Throughout this document, values are a machine-learned model's estimates of what the named functional would produce, not calculations or measurements. Some random noise has been added.

Surrogate HSE06 predicts the neutral binding energy (referenced to the two isolated neutral defects, positive if pairing is favoured) for zinc-blende ZnTe with Cr at a site normally held by Zn sitting right next to the N-on-Te substitution to be 2.6 eV.
Based on surrogate HSE06, the pairwise binding energy for Br on the O sublattice as a nearest neighbour of B at an interstitial site in anatase TiO2 (remark: all defects neutral) is estimated at -0.5 eV.
The short answer is that the surrogate HSE06 binding energy (neutral pair relative to its separate neutral parts, positive if bound) for the 1NN complex of substitutional La on the N site with the Au_Si substitutional defect in Si2N2O is about 3.7 eV.
The surrogate HSE06 data give the pair binding strength (energy by which the neutral pair lies below its separate neutral constituents) for a pair of adjacent defects in bixbyite Y2O3 comprising a vacancy on the Y sublattice and one Pd atom in an interstitial position as 7.61 eV.
[surrogate HSE06] The binding energy for a complex of an interstitial vanadium atom and S on the O sublattice at nearest-neighbour separation in Ga2O3 (remark: all defects neutral) is -0.43 eV.
We consider one H atom in place of a host O atom directly beside the Si vacancy in hafnon, HfSiO4, for which the surrogate HSE06 neutral complex binding energy is 4.96 eV.
Based on surrogate HSE06, the neutral-pair binding energy for one C atom in place of a host Te atom as a nearest neighbour of an extra Pd atom on the monolayer in monolayer MoTe2 is estimated at about 1.92 eV.
System: one Mn atom in an interstitial position in the first coordination shell of Zr on the Cu sublattice in cuprite Cu2O; functional: surrogate HSE06; binding energy (separated minus paired, all defects neutral): 2.09 eV.
Applied to Sc2O3 (Ia-3) with a single Bi atom replacing O sitting right next to the Zn-on-Sc substitution, surrogate HSE06 gives the defect binding energy (pair and separate parts all uncharged, positive means bound) as 1.9 eV.
Entry for a single C atom replacing O in the first coordination shell of one Mo atom in an interstitial position in rhombohedral LaAlO3: surrogate HSE06 neutral complex binding energy = 5.72 eV.
Surrogate HSE06 predicts the pairing energy (isolated neutral defects minus neutral pair, positive if bound) for a pair of adjacent defects in 4H-SiC comprising Br occupying one C site and a single As atom replacing C to be 0.6 eV.
The pairwise binding energy that surrogate HSE06 assigns to Se substituting for As immediately neighbouring C occupying one Ga site in GaAs (F-43m) (remark: all defects neutral) is 0.4 eV.
The surrogate HSE06 functional places the defect binding energy (pair and separate parts all uncharged, positive means bound) for a defect pair in hafnon, HfSiO4 with Sn substituting for Hf next to the Ta interstitial at 2.2 eV.
The surrogate HSE06 number for the pairing energy (isolated neutral defects minus neutral pair, positive if bound) of the Cd_Hf substitutional defect directly beside one Be atom in place of a host Hf atom in HfZrO4 is -0.1 eV.
The surrogate HSE06 pair dissociation energy (energy needed to split the neutral pair into isolated neutral defects) for the first-neighbour pair formed by the N interstitial and substitutional Au on the W site in WS2 (P63/mmc) is 0.80 eV.
